Wherever a method is named below, the value is a machine-learned estimate of what it would give, not a calculation or measurement. Some random noise has been added.

Here the relaxed separation energy per unit area for the Ru(0001)-on-BiOCl(001) (matlockite type) interface carrying 7.9e14 atoms/cm² of magnesium (remark: not checked against measurements) is given by ML-r²SCAN as 0.66 J/m^2.
For the work of separation after relaxation of VSi2(11-21) (C40 type) covered first with 1.1e15 chlorine atoms per square centimetre and then with Ag(111) (remark: not checked against measurements), ML-r²SCAN yields 1.1 J/m^2.
For the Pt(111)/SnO2(101) (rutile type) interface with fluorine at 5.5 atoms per nm² (remark: not checked against measurements), the interfacial work of separation at the ML-r²SCAN level of theory is about 1.4 J/m^2.
Modelling the dopant-decorated vacancy CSeV in diamond-cubic Ge (Fd-3m) with ML-HSE06, one finds that the vacancy-dopant cluster binding energy (amount by which the neutral cluster lies below all its isolated neutral parts) is 2.3 eV.
For a system consisting of a B-for-Ge substitution paired with a Ni-for-Ge substitution (B_Ge–Ni_Ge) in zinc blende Si₀.₅Ge₀.₅ (No. 216, ordered alloy), the ML-HSE06 binding energy (positive if they attract) (between neutral defects) is -0.3 eV.
For reference, the ML-HSE06 total binding energy for the vacancy-centred BiN3V cluster in diamond-cubic Ge (Fd-3m) (remark: all defects neutral) is 7.0 eV.
This section concerns the Pt(111)/Ga2O3(100) (β-gallia structure) boundary decorated with nitrogen impurities at 4.7e14 cm⁻² (remark: this method failed a lab check: a work of adhesion's change between two substrates), whose relaxed work of separation (impurity left on the energetically preferred surface) in ML-r2SCAN+rVV10 is 0.22 J/m^2.
At the ML-HSE06 level, the binding energy (neutral pair from neutral constituents, positive = bound) for As on Ge's site next to Mg on Ge's site in zinc-blende SiGe (F-43m, an ordered alloy) is 1.5 eV.
Question: For one fluorine atom in an interstitial position held at a vacancy with two Ga on neighbouring lattice sites in α-Ge, what is the neutral-interstitial binding energy in ML-HSE06? Answer: about 2.40 eV.
Modelling a manganese-for-germanium substitution adjacent to silver at an interstitial site in zinc blende SiGe (ordered mixed crystal) with ML-HSE06, one finds that the binding energy of the complex (neutral defects, positive if bound) is about 2.3 eV.
What does ML-r2SCAN+rVV10 give for the interfacial work of separation of BaO(001) (rock salt type) coated with Na(110), with a sheet density of 3.3e14 fluorine atoms per cm² at the boundary (remark: this method failed a lab check: a work of adhesion's change between two substrates)? 0.5 J/m^2.
